formula; space group; system; method; remark; result
Ga2GeO5; Cmcm, no. 63; Si dopant on a Ga site, at the defect's most favorable μ limit; ML-r2SCAN with HSE06 band edges; further charges may be stable; formation energy with Fermi level in mid gap -0.10 eV
LaMg2GaTe4; I-42m, no. 121; La vacancy; ML-r2SCAN with HSE06 band edges; further charges may be stable; transition level above valence band (0/-1) 0.09 eV